These calculated values have been blurred a little, so none is exact.

We report the approximate r2SCAN meta-GGA unrelaxed work of separation for the interface between Hf3Mo and ZrO2 (remark: a learned potential made the glass) as 4.61 J/m^2.
The value we adopt for the approximate PBE0 E_bind (positive = bound) for (Y_Ge-H_i) (q = 0) from Y_Ge (q = -1) + H_i (q = +1) of an yttrium-for-germanium substitution neighboring an interstitial hydrogen atom in α-quartz GeO2 (P3121) (remark: Y_Ge can rearrange into a lower defect) is 1.0 eV.
As for interstitial hydrogen diffusion in N4 Si3 (P63/m, β-phase, singly positive), the migration barrier E_m in the [0 0 1] direction with approximate r2SCAN meta-GGA comes out at about 0.78 eV.
At the approximate HSE06 hybrid DFT level, the E_bind (positive = bound) for neutral pair from neutral constituents for an aluminum-for-zinc substitution neighboring a chlorine-for-selenium substitution in Se1 Zn1 (remark: the host may rearrange around Al_Zn–Cl_Se(0)) is about 0.45 eV.
